Estimates for ideal, clean interfaces

| crystal | theory | remark | W_sep [J m⁻²] |
|---|---|---|---|
| PbTi₃O₇(001) covered by CaO₂(001) | ML-estimated r2SCAN+rVV10 | - | 0.91 |
| B(011̄2) covered by ScSi(001) | ML-estimated r2SCAN+rVV10 | this method failed a lab check: work of separation | 3.04 |
| P4/mmm TiAl(110) on R-3m NaInSe2(11-20) | ML-estimated r2SCAN+rVV10 | this method failed a lab check: work of separation | 1.65 |
| YSi(001) covered by Ta₂C(0001) | ML-estimated r2SCAN+rVV10 | - | 3.17 |
| Pm-3m LaPd3(100) on F-43m ZnS(100) | ML-estimated r2SCAN+rVV10 | this method failed a lab check: work of separation | 1.61 |
| Immm Nb3B4(101) on Pm-3n V3Si(110) | ML-estimated r2SCAN+rVV10 | - | 5.48 |
| Ba₂PCl(0001) covered by ZrGe(001) | ML-estimated r2SCAN+rVV10 | this method failed a lab check: work of separation | 0.65 |
| HfTe₃(001) covered by YB₆(110) | ML-estimated r2SCAN+rVV10 | - | 1.3 |